Calculated results with some random noise added

Al on Sc's site next to N on O's site in cubic Sc2O3 (Ia-3) was studied in approximate HSE06, where its E(0/+2) - E_VBM equals 1.33 eV. Within approximate HSE06, a defect pair of a substitutional Y impurity at the Al site and a vacancy on the N sublattice in wurtzite AlN (No. 186) is found to have an Eb for Y_Al^0 + V_N^+1 -> (Y_Al-V_N)^+1 (energy released on pairing) of 0.14 eV. Fe on Ga's site next to Sc on Ga's site in wurtzite GaN (P63mc) was studied in approximate HSE06, where its Eb for EF = Ev + Eg/2 (energy released on pairing) equals 0.01 eV. Within approximate HSE06, a defect pair of a vacancy on the Hf sublattice and interstitial H in ferroelectric orthorhombic HfO2 (remark: v_Hf(-4) may not be converged; v_Hf can rearrange into a lower defect) is found to have an Eb for V_Hf^-4 + H_i^+1 -> (V_Hf-H_i)^-3 (energy released on pairing) of 2.01 eV. A defect pair of a substitutional Ga impurity at the Si site and a substitutional Mg impurity at the Si site in quartz (SiO2) (No. 154) was studied in approximate HSE06, where its Eb for EF = Ev + Eg/2 (energy released on pairing) equals -0.95 eV. A defect pair of a substitutional C impurity at the O site and a substitutional Ca impurity at the Al site in sapphire (Al2O3) was studied in approximate HSE06, where its E(−1/+1) - E_VBM equals 3.69 eV. A defect pair of a substitutional Al impurity at the Zr site and a substitutional Y impurity at the Zr site in monoclinic ZrO2 (No. 14) was studied in approximate HSE06, where its Eb for n-type limit, EF = Ec (energy released on pairing) equals 0.08 eV. Within approximate HSE06, La on Ca's site next to interstitial H in CaF2 (Fm-3m) (remark: La_Ca–H_i(+2) is lower with its parts further apart) is found to have an E(0/+2) - E_VBM of 4.95 eV. A vacancy of Ge next to interstitial H in zinc-blende SiGe (F-43m) (an ordered alloy) was studied in approximate HSE06 (remark: v_Ge–H_i(-1) can rearrange into a lower defect; v_Ge–H_i(-2) can rearrange into a lower defect), where its E(−2/−1) - E_VBM equals 1.08 eV. Within approximate r2SCAN, interstitial Zn (Zn_i) diffusion in bixbyite In2O3 (q = +2) is found to have a 3D migration energy barrier Em of 0.19 eV. A defect pair of a substitutional Al impurity at the Ge site and a substitutional Si impurity at the Ge site in rutile GeO2 was studied in approximate HSE06, where its E(−1/0) - E_VBM equals 0.03 eV. Within approximate HSE06, a defect pair of a substitutional In impurity at the Ga site and a substitutional Si impurity at the As site in zinc-blende GaAs is found to have an Eb for In_Ga^0 + Si_As^-1 -> (In_Ga-Si_As)^-1 (energy released on pairing) of -0.56 eV.